crystal & symmetry & theory & strongest infrared line [cm-1] \\
\hline
MgF2 & P42/mnm & ML-r²SCAN and HSE06 & 467 \\
BiMnFeO$_{6}$ & P$\bar{3}$1c & ML-r²SCAN+U and HSE06 & 427 \\